ML estimates for possibly hypothetical materials (not first-principles results):

When triclinic Ag3 Au4 Zn4 in P-1, triclinic is calculated with ML-r2SCAN meta-GGA, the estimated band gap is 0.00 eV.

When a (111)-oriented surface of monoclinic Al1 C1 Mo1 in P2/m, monoclinic is calculated with ML-r2SCAN meta-GGA, the work function is 4.34 eV.

When Mn10Pd3Pt12W5 in Cm is calculated with ML-r2SCAN meta-GGA, the bulk modulus is 200 GPa.

When substitutional germanium on the carbon site (Ge<sub>C</sub>) in tetragonal B24 C1 Mg2 in P-4n2, tetragonal is calculated with ML-r²SCAN with HSE06 band edges (remark: further charges may be stable), the transition level above valence band (0/-1) is 3.12 eV.

When a dilute La solute in Bi in R-3m is calculated with ML-r²SCAN+rVV10, the heat of solution from its element is -1.31 eV.

When the Na<sub>3</sub>As(0001)/BaBiO<sub>3</sub>(001) heterointerface is calculated with ML-r²SCAN+rVV10 with HSE06 band edges, the valence offset (film less substrate) is 0.12 eV.

We ran ML-r²SCAN+rVV10 on amorphous Si<sub>23.3</sub>Zr<sub>6.3</sub>Ge<sub>3.7</sub>O<sub>66.7</sub> (remark: a learned potential made the glass) and found that its density is 2.86 g/cm³.

When BaSn3O4 in R-3m is calculated with ML-r²SCANh, the electronic permittivity is 5.28.

When orthorhombic Na2 Se2 Zn1 in Ibam, orthorhombic is calculated with ML-r²SCAN+rVV10, the mean lattice thermal conductivity with one isotope of each element at 300 K by the Boltzmann equation in r2SCAN is 1.21 W/(m K).

When an a-Ba<sub>0.8</sub>Zr<sub>0.2</sub>O<sub>1.2</sub> gate dielectric on SiGe<sub>3</sub> is calculated with ML-r²SCAN with hybrid band edges (remark: a learned potential made the glass; this method failed a lab check), the electron barrier is 1.68 eV.

We ran ML-r²SCAN+rVV10 on the AuZn(100)/BaAgP(0001) interface (remark: this method failed a lab check) and found that its work of separation is 1.16 J/m².

When orthorhombic Ag1 Ca2 Cu1 O4 in Cmce, orthorhombic is calculated with ML-HSE06 hybrid DFT, the estimated band gap is 0.75 eV.

We ran ML-r2SCAN meta-GGA on crystalline SiW in contact with a-Al<sub>2</sub>O<sub>3</sub> (remark: a learned potential made the glass) and found that its unrelaxed work of separation is 1.51 J/m².

When Pmmn CuTe(001) on Fd-3m Si(110), fit 2 is calculated with ML-r²SCAN+rVV10 (remark: this method failed a lab check), the work of separation is 0.62 J/m².

When the interface of Al<sub>0.5</sub>Ga<sub>0.5</sub>As<sub>0.625</sub>P<sub>0.375</sub> with MgS, strained to InP (001) is calculated with ML-HSE06 + SOC (remark: this method failed a lab check), the electron barrier from the first layer into the second is 0.47 eV.

We ran ML-r2SCAN meta-GGA on Sn<sub>3</sub>Os in contact with a-Al<sub>2</sub>O<sub>3</sub> (remark: a learned potential made the glass; this method failed a lab check) and found that its effective work function is 4.29 eV.

We ran ML-r²SCAN+U+rVV10 on orthorhombic At1 Br9 I3 Mn5 Rb3 in I222, orthorhombic and found that its mean electron effective mass is 2.61 m_e.

When a (310)-oriented surface of monoclinic Cu10 Fe4 Ni15 Si6 in C2/m, monoclinic is calculated with ML-RPBE, the adsorption energy of N by RPBE is -0.09 eV.

We ran ML-r²SCAN+rVV10 with HSE06 band edges on interstitial Ga in GaP in P63mc (in the growth that favours it most) (remark: further charges may be stable) and found that its formation energy with Fermi level in mid gap is 2.98 eV.

When Al0.375Ga0.625As/Al0.75Ga0.25As on GaAs(001) is calculated with ML-HSE06 + SOC (remark: this method failed a lab check), the electron barrier from the first layer into the second is -0.08 eV.

When amorphous aluminum-arsenic-tellurium-selenium (12 at.% Al, 5 at.% As, 8 at.% Te and 75 at.% Se) is calculated with ML-r²SCAN with HSE06's shift (remark: a learned potential made the glass; this method failed a lab check), the estimated Tauc gap is 1.23 eV.

We ran an ML model of a learned potential on amorphous Si<sub>27</sub>Y<sub>9</sub>Al<sub>1.5</sub>O<sub>48.1</sub>N<sub>14.4</sub> and found that its density is 3.22 g/cm³.

We ran ML-r²SCAN+rVV10 on Re(0001)/Zr-terminated aluminium diboride-structured ZrB<sub>2</sub>(0001) (remark: this method failed a lab check) and found that its work of separation is 4.98 J/m².

We ran ML-r2SCAN meta-GGA on tetragonal Al2 Co1 Li1 in P4/mmm, tetragonal and found that its shear modulus is 70 GPa.